compound  space group  functional  me* [m_e]
Ba₃SrCo₄O₁₂  C2  ML-r2SCAN+U  17.2
Mg3Ni3PdO8  R-3m  ML-r2SCAN+U  0.98
Ba₄SnS₅  Cm  ML-r2SCAN+rVV10  0.62
Cs₂GeTeO₆  R3  ML-r2SCAN meta-GGA  0.52